Surrogate-model predictions

Pm-3m YPt3(110) on P4132 Nb3Al2C(110) / ML-predicted r2SCAN+rVV10 / work of separation per unit area 5.32 J/m^2
I4/mcm CoSn₂(100)/Fd-3m LuIr₂(111) interface / ML-predicted r2SCAN+rVV10 / work of separation per unit area 2.98 J/m^2
Pm-3n Nb₃Te(111)/P-3m1 Ti₂O(0001) interface / ML-predicted r2SCAN+rVV10 / work of separation per unit area 4.07 J/m^2
Fm-3m Co₂FeAl(110)/Fm-3m Cu(110) interface / ML-predicted r2SCAN+rVV10 / work of separation per unit area 3.41 J/m^2
P4₁32 Ta₃Al₂C(110)/Pm-3m Ni₃Si(100) interface / ML-predicted r2SCAN+rVV10 / work of separation per unit area 4.98 J/m^2
Fd-3m LaNi₂(111)/Pm-3m YbIn(100) interface / ML-predicted r2SCAN+rVV10 / work of separation per unit area 2.36 J/m^2
Cmcm NiB(010)/R-3m Ba₂PCl(10-14) interface / ML-predicted r2SCAN+rVV10 (remark: this method failed a lab check: work of separation) / work of separation per unit area 1.15 J/m^2
CuZn(110) on ReO3(110) (rhenium trioxide structure) / ML-predicted r2SCAN+rVV10 (remark: this method has passed no lab check, and failed one on pairs that react) / interface separation energy 1.09 J/m^2
Pnma NaMgF₃(101)/F-43m ZnS(100) interface / ML-predicted r2SCAN+rVV10 / work of separation per unit area 0.76 J/m^2
I4₁md NbP(001)/R-3m HgIn(01-12) interface / ML-predicted r2SCAN+rVV10 / work of separation per unit area 2.55 J/m^2
BN(110) (zinc blende structure) with a CuAu(101) overlayer / ML-predicted r2SCAN+rVV10 (remark: this method failed its lab check) / interface separation energy 1.01 J/m^2
Pnnm CrB₄(001)/P-3m1 SrMg₂N₂(10-11) interface / ML-predicted r2SCAN+rVV10 (remark: this method failed a lab check: work of separation) / work of separation per unit area 1.53 J/m^2
Cmcm ZrSi₂(001)/Cmc2₁ Si₂N₂O(100) interface / ML-predicted r2SCAN+rVV10 (remark: this method failed a lab check: work of separation) / work of separation per unit area 2.63 J/m^2
P6/mmm ZrB₂(10-11)/Pm-3m HoTl(111) interface / ML-predicted r2SCAN+rVV10 / work of separation per unit area 2.55 J/m^2
Pm-3m YZn(110)/P4₂/ncm AuBr(001) interface / ML-predicted r2SCAN+rVV10 (remark: this method failed a lab check: work of separation) / work of separation per unit area 2.16 J/m^2
Pnma PdSi(101)/R-3m RbSmSe₂(10-11) interface / ML-predicted r2SCAN+rVV10 (remark: this method failed a lab check: work of separation) / work of separation per unit area 0.61 J/m^2
Fm-3m Al(110)/Fm-3m Co(111) interface / ML-predicted r2SCAN+rVV10 / work of separation per unit area 3.42 J/m^2
I-43m Pd₁₆S₇(110)/P-4m2 InGaSb₂(112) [zincblende (110)] interface / ML-predicted r2SCAN+rVV10 (remark: this method failed a lab check: work of separation) / work of separation per unit area 1.87 J/m^2
Pm-3m TmTl(110) on R-3 MnTiO3(0001) / ML-predicted r2SCAN+rVV10 (remark: this method failed a lab check: work of separation) / work of separation per unit area 2.03 J/m^2
YAlO₃(001) (orthorhombic perovskite structure) with a K(110) overlayer / ML-predicted r2SCAN+rVV10 (remark: this method failed a lab check: a work of adhesion's change between two substrates) / interface separation energy 0.57 J/m^2
Pm-3m TmTl(110)/P4/mmm TaRu(110) interface / ML-predicted r2SCAN+rVV10 / work of separation per unit area 3.21 J/m^2
P63/mmc La(0001) on F-43m ZnS(100) / ML-predicted r2SCAN+rVV10 (remark: this method failed a lab check: work of separation) / work of separation per unit area 2.34 J/m^2
F-43m ScNiSb(100) on I-42d AgAlSe2(101) / ML-predicted r2SCAN+rVV10 / work of separation per unit area 1.19 J/m^2
Fm-3m AgBr(110) on P4/nmm NdSF(001) / ML-predicted r2SCAN+rVV10 / work of separation per unit area 0.69 J/m^2
Cmcm CaTi₂O₄(010)/P2₁2₁2 Pd₇Se₄(100) interface / ML-predicted r2SCAN+rVV10 / work of separation per unit area 2.33 J/m^2
Ibam Ba₂ZnAs₂(010)/C2/m CuNbO₃(110) interface / ML-predicted r2SCAN+rVV10 / work of separation per unit area 1.02 J/m^2
Pm-3m ZrIr₃(100)/Pm-3m Cu₃Au(100) interface / ML-predicted r2SCAN+rVV10 / work of separation per unit area 4.14 J/m^2
Pm-3m NdHg(110)/Pnnm InS(010) interface / ML-predicted r2SCAN+rVV10 (remark: this method failed a lab check: work of separation) / work of separation per unit area 1.83 J/m^2
Cmcm CaAg(111)/P4/mmm MnGa(001) interface / ML-predicted r2SCAN+rVV10 / work of separation per unit area 2.12 J/m^2
Pm-3m ScRh₃(100)/P-6m2 TaN(10-10) interface / ML-predicted r2SCAN+rVV10 / work of separation per unit area 3.09 J/m^2
C2/m TiO(001)/P4/mmm FePt(101) interface / ML-predicted r2SCAN+rVV10 / work of separation per unit area 3.03 J/m^2
P2₁3 PdGa(110)/Fd-3m LaRh₂(111) interface / ML-predicted r2SCAN+rVV10 / work of separation per unit area 3.06 J/m^2